% Lu0.69Yb0.31VO4: ML-estimated bandgap = 3.8 eV
% FeBi$_3$: ML-estimated θ_D = 139 K